Surrogate-model predictions

Task: estimate the ML-estimated hybrid DFT (HSE06) result for the indium-tin pair (In_{Hf}–Sn_{Hf}) in ferroelectric orthorhombic HfO₂.
Answer: association energy ((In_{Hf}-Sn_{Hf})⁻³ from In_{Hf}⁻¹ + Sn_{Hf}⁻², energy released on pairing) -0.12 eV

Q: What does surrogate hybrid DFT (HSE06) give for Hf on Al's site next to Zr on Al's site in θ-Al2O3 in C2/m?
A: The association energy (Fermi energy at the valence band edge, energy released on pairing) is -0.43 eV.

Task: estimate the ML-hybrid DFT (HSE06) result for the barium-iron pair (Ba_{Ga}–Fe_{Ga}) in wurtzite GaN in P6₃mc, no. 186.
Answer: association energy ((Ba_{Ga}-Fe_{Ga})⁻¹ from Ba_{Ga}⁻¹ + Fe_{Ga}⁰, energy released on pairing) 0.17 eV